compound  space group  method  energy distance from the lowest conduction band to the next [eV]
C9K13NO5  P-1  ML-r2SCAN+rVV10  0.13
C9H12AlNO4  P21  ML-r2SCAN+rVV10  0.01
Ba2CaMgSi4C6  Cm  ML-r²SCAN  0.62
LiBSe2  P-1  ML-r2SCAN+rVV10  0.45
Ca2TeO5  P21/c  ML-r²SCAN  0.46
dysprosium pyrogermanate pyrochlore  -  ML-r²SCAN  1.62
YNb2InSeS5  Pnma  ML-r²SCAN  0.00
HfTa2AgO2F11  Amm2  ML-r2SCAN+rVV10  0.05